We used a machine-learned model to estimate what the named method would give for every value below; these are not calculations or measurements. Some random noise has been added.

The surrogate r2SCAN+rVV10 functional places the work of adhesion (energy per area to part the interface into relaxed surfaces, leaving the impurity where the energy is lower) for the Zn(0001)/CrB-type NbB(111) junction incorporating an amount of S equivalent to 0.43 ML (remark: this method has passed no lab check, and failed one on pairs that react) at about 0.8 J/m².
For Rh(001)/B-ended aluminium diboride-type NbB2(0001) with Cl impurities at 4.3e14 cm⁻² between film and substrate (remark: not checked against measurements), the relaxed interfacial work of separation at the surrogate r2SCAN level of theory is 1.4 J/m².
System: the Ca(001)/WC-ended ζ-Fe2N-type W2C(110) junction incorporating S at a coverage of 0.62 ML (remark: this method has passed no lab check, and failed one on pairs that react); functional: surrogate r2SCAN+rVV10; interfacial work of separation: about 2.68 J/m2.
Our surrogate r2SCAN estimate of the work of separation for the Bi(0001)/Ta-ended TaB2(0001) (aluminium diboride structure) boundary decorated with C at 13.7 atoms per nm² (remark: not checked against measurements) is about 0.5 J/m².
The predicted interfacial work of separation (both surfaces relaxed, impurity retained by the one that binds it more strongly) for the interface between Cr(110) and rock salt-type MgO(110) containing 8.0e14 atoms/cm² of N (remark: this method failed a lab check: a work of adhesion's change between two substrates), using surrogate r2SCAN+rVV10, is 1.7 J/m2.
The value we adopt for the surrogate r2SCAN+rVV10 relaxed separation work of Bi(0001)/Fe2P-type Pd2Si(0001) with 1.2e15 C atoms per square centimetre between film and substrate (remark: this method has passed no lab check, and failed one on pairs that react) is 0.69 J/m2.
For the Ni(111)-on-MnP-type NiGe(210) interface carrying an amount of Zr equivalent to 2/3 ML (remark: not checked against measurements), we find the surrogate r2SCAN relaxed work of separation (impurity left on the energetically preferred surface) to be about 3.3 J/m2.
For the relaxed separation energy per unit area of a layer of Ag(111) on a substrate of MoO2(010) (tugarinovite structure) with S at 1.00 monolayer coverage sandwiched between them (remark: not checked against measurements), surrogate r2SCAN yields 0.11 J/m².
For the Cu(111)/B-ended ReB2(0001) (rhenium diboride structure) boundary decorated with C at 0.22 monolayer coverage (remark: this method has passed no lab check, and failed one on pairs that react), the impurity-modified work of separation expected from surrogate r2SCAN+rVV10 is 2.2 J/m2.
